A fitted model's guesses for real and hypothetical materials (not first-principles results)

Calculations on a cubic Cu2O(110)/cubic Cu2O(111) heterostructure with ML-r2SCAN+rVV10 with HSE06 band edges yield an E_v(film) - E_v(substrate) of 0.1 eV.
Calculations on a monoclinic AlGa3N4(010) [wurtzite (11-20)]/trigonal PbSb2O6(10-12) heterostructure with ML-r2SCAN+rVV10 with HSE06 band edges yield an E_v(AlGa3N4) - E_v(PbSb2O6) of 0.7 eV.
Calculations on a rhombohedral YOF(0001)/orthorhombic CsS(011) heterostructure with ML-r2SCAN+rVV10 with HSE06 band edges yield an E_v(YOF) - E_v(CsS) of -3.6 eV.
Calculations on a cubic KMgF3(100)/orthorhombic ScAlN2(110) [wurtzite (10-10)] heterostructure, coincidence cell 2 with ML-r2SCAN+rVV10 with HSE06 band edges yield an E_v(KMgF3) - E_v(ScAlN2) of -4.7 eV.
With ML-r2SCAN+rVV10 with HSE06 band edges, we obtain for I4mm BaSrTi2O6(110) [perovskite (100)] on F-43m NbRuSb(110) an E_v(BaSrTi2O6) - E_v(NbRuSb) of -2.8 eV.
With ML-r2SCAN+rVV10 with HSE06 band edges, we obtain for Fm-3m MgS(100) on R-3m Ba3Nb2O8(01-15) an E_v(MgS) - E_v(Ba3Nb2O8) of 2.2 eV.
With ML-r2SCAN+rVV10 with HSE06 band edges, we obtain for a trigonal Te(10-10)/tetragonal CuGaS2(101) heterostructure an E_v(Te) - E_v(CuGaS2) of 0.7 eV.
Calculations on a cubic BaS(100)/cubic ZnS(110) heterostructure with ML-r2SCAN+rVV10 with HSE06 band edges yield an E_v(BaS) - E_v(ZnS) of 0.2 eV.
Calculations on a cubic NaCl(100)/orthorhombic SrTa2O6(101) heterostructure with ML-r2SCAN+rVV10 with HSE06 band edges yield an E_v(NaCl) - E_v(SrTa2O6) of -0.5 eV.
Calculations on P-3m1 HfS2(0001) on Cmc21 V2S3(110) with ML-r2SCAN+rVV10 with HSE06 band edges yield an E_v(HfS2) - E_v(V2S3) of -0.8 eV.
With ML-r2SCAN+rVV10 with HSE06 band edges, we obtain for a monoclinic HfS3(001)/rhombohedral KLaS2(10-14) heterostructure an E_v(HfS3) - E_v(KLaS2) of -1.0 eV.
With ML-r2SCAN+rVV10 with HSE06 band edges, we obtain for a rhombohedral NaYS2(10-11)/TiO2(100) [P4_2/mnm] heterostructure an E_v(NaYS2) - E_v(TiO2) of 1.8 eV.
With ML-r2SCAN+rVV10 with HSE06 band edges, we obtain for an orthorhombic RuSb2(110)/tetragonal Ba2ZnN2(110) heterostructure an E_v(RuSb2) - E_v(Ba2ZnN2) of 0.4 eV.
With ML-r2SCAN+rVV10 with HSE06 band edges, we obtain for a rhombohedral KNO3(11-20)/monoclinic As2Se3(010) heterostructure, coincidence cell 2 an E_v(KNO3) - E_v(As2Se3) of -2.1 eV.
With ML-r2SCAN+rVV10 with HSE06 band edges, we obtain for an orthorhombic LiB3O5(100)/cubic MgSe2(100) heterostructure an E_v(LiB3O5) - E_v(MgSe2) of -4.3 eV.
Calculations on P4/nmm BaHCl(001) on R-3 CaPtF6(10-11) with ML-r2SCAN+rVV10 with HSE06 band edges yield an E_v(BaHCl) - E_v(CaPtF6) of 2.4 eV.